{"formula": "Tb4C2F", "sg": "R-3m", "xc": "ML-HSE06", "remark": "4f levels left out", "predicted Eg [eV]": 0.00}